Estimated by a model fitted to DFT

formula; system; theory; remark; (-2/-3) defect level above the top of the valence band [eV]
baddeleyite-type HfO₂; strontium-manganese pair (Sr_Hf–Mn_Hf); estimated HSE06; shallow levels aren't counted; 2.36